At the ML-DFT (r2SCAN) level, Np2GaCo5Sb2 [Cm, no. 8] shows a bulk elastic modulus of 105 GPa.

At the ML-DFT (r2SCAN) level, HoCa [P-6m2, no. 187] shows a bulk elastic modulus of 28.5 GPa.

At the ML-r2SCAN+D4 level, Y6Pd2S [P21/c, no. 14] shows a bulk elastic modulus of 61 GPa.

At the ML-DFT (r2SCAN) level, Ba3Mg8In4Ir2 [Cm, no. 8] shows a bulk elastic modulus of 40.1 GPa.